Estimated by a model fitted to DFT

formula; theory; remark; work of separation [J/m²]
film of tetragonal BaSrTi2O6(110) [perovskite (100)] on cubic ZnS(110); ML-predicted r2SCAN+rVV10; -; 0.6
film of rhombohedral PtTe(0001) on hexagonal NiSb(10-10); ML-predicted r2SCAN+rVV10; -; 0.6
film of orthorhombic Y3Ge5(001) on cubic RbF(100); ML-predicted r2SCAN+rVV10; this method failed a lab check: work of separation; 0.3
Ba(110) on GeO2(110) (rutile structure); ML-predicted r2SCAN+rVV10; this method failed a lab check: a work of adhesion's change between two substrates; 2.1
film of monoclinic MoO2(010) on cubic HfO2(111); ML-predicted r2SCAN+rVV10; this method failed a lab check: work of separation; 1.6
film of cubic Ge(100) on fluorite CaF2(110); ML-predicted r2SCAN+rVV10; -; 0.5
film of monoclinic Pt3Si(110) on cubic PbTe(100); ML-predicted r2SCAN+rVV10; this method failed a lab check: work of separation; 1.4
film of orthorhombic Y4C5(110) on C15 YNi2(100); ML-predicted r2SCAN+rVV10; -; 2.6
film of tetragonal InGaAs2(100) [zincblende (110)] on cubic ErAuSn(110); ML-predicted r2SCAN+rVV10; -; 1.5
R-3m Bi(01-15) on P4/mmm SrNb4O6(001); ML-predicted r2SCAN+rVV10; -; 0.8
R-3m RbHoSe2(11-20) on Fd-3m Ge(100); ML-predicted r2SCAN+rVV10; -; 0.9
film of cubic Ca(111) on tetragonal PdHg(111); ML-predicted r2SCAN+rVV10; -; 2.6